These calculated values have been blurred a little, so none is exact.

The approximate DFT (r2SCAN) number for the relative energy of an interstitial in bulk silicon (main interface site as zero) of an interstitial hydrogen impurity at the film-substrate interface of Si0.5Ge0.5 on Si(110) (1.19×10¹⁴/cm²) (remark: the alloy is an ordered stand-in) is about 0.00 eV.
The complex binding energy for Na_Zn^- + Si_Zn^2+ ⇌ (Na_Zn-Si_Zn)^+ (positive if bound) that approximate DFT (r2SCAN) assigns to the sodium-silicon pair (Na_Zn–Si_Zn) in B4 ZnO (remark: a level of Na_Zn may be missing) is 0.94 eV.
In the case of the arsenic-carbon pair (As_C–C_i) in diamond (C), the complex binding energy for Fermi energy at the conduction band edge (positive if bound) from approximate hybrid DFT (HSE06) is 5.48 eV.
Note on the aluminum-nitrogen pair (Al_C–N_C) in cubic C (Fd-3m): complex binding energy for Fermi energy at mid-gap (positive if bound) with approximate hybrid DFT (HSE06) is 3.1 eV.
If you need the VBO (MgS0.8125Se0.1875 − ZnSe0.8125Te0.1875) for MgS0.8125Se0.1875/ZnSe0.8125Te0.1875 on Hg0.1875Mg0.8125S(110), approximate HSE06 + SOC gives about -1.6 eV.
Based on approximate hybrid DFT (HSE06), the 2D migration barrier in the (0 0 1) plane for Ag migration by the interstitial mechanism in LiTaO3 (R3c, rhombohedral, charge +2, unpaired electrons: 1) is estimated at 1.70 eV.
